Surrogate-model predictions

| crystal | method | remark | result |
|---|---|---|---|
| LiTl(100) (Pm-3m)/Ca<sub>2</sub>Si(001) (Pnma) | ML-r²SCAN+rVV10 | this method failed a lab check: work of separation | separation work 1.11 J/m2 |
| Ti(0001)/NaTaO<sub>3</sub>(010) interface | ML-r²SCAN+rVV10 | this method failed a lab check: a work of adhesion's change between two substrates | ideal work of separation (W<sub>sep</sub>) 1.43 J/m2 |
| PtS(110) (P4<sub>2</sub>/mmc)/ScVO<sub>4</sub>(110) (I4<sub>1</sub>/amd) | ML-r²SCAN+rVV10 | - | separation work 0.65 J/m2 |
| Im-3m Li(111) on P63/mmc WS2(0001) | ML-r²SCAN+rVV10 | this method failed a lab check: work of separation | separation work 1.09 J/m2 |
| FePt(101) (P4/mmm)/In<sub>2</sub>Si<sub>2</sub>O<sub>7</sub>(010) (C2/m) | ML-r²SCAN+rVV10 | this method failed a lab check: work of separation | separation work 1.33 J/m2 |
| Pd<sub>4</sub>S(001) (P-42<sub>1</sub>c)/Cs(110) (Im-3m) | ML-r²SCAN+rVV10 | - | separation work 1.72 J/m2 |
| Nb<sub>2</sub>AlC(0001) (P6<sub>3</sub>/mmc)/KHoS<sub>2</sub>(0001) (R-3m) | ML-r²SCAN+rVV10 | this method failed a lab check: work of separation | separation work 0.42 J/m2 |
| AlP(110) (F-43m)/Rb<sub>2</sub>Se(110) (Fm-3m) | ML-r²SCAN+rVV10 | - | separation work 0.79 J/m2 |
| Pd(111)/MgB<sub>2</sub>(10−11) interface | ML-r²SCAN+rVV10 | this method has passed no lab check, and failed one on pairs that react | ideal work of separation (W<sub>sep</sub>) 3.84 J/m2 |
| PdSi(101) (Pnma)/LaSe(100) (Fm-3m) | ML-r²SCAN+rVV10 | - | separation work 1.83 J/m2 |
| Al<sub>5</sub>C<sub>3</sub>N(0001) (P6<sub>3</sub>/mmc)/K<sub>2</sub>O(111) (Fm-3m) | ML-r²SCAN+rVV10 | - | separation work 0.37 J/m2 |
| Pnnm FeP2(010) on R-3m Sr3V2O8(0001) | ML-r²SCAN+rVV10 | - | separation work 0.41 J/m2 |